Surrogate-model predictions

compound  method  remark  work of separation [J/m²]
Ru2B3(10-12) [P6_3/mmc]/MgF2(100) [P4_2/mnm] stack  estimated r2SCAN+rVV10  this method failed a lab check: work of separation  0.75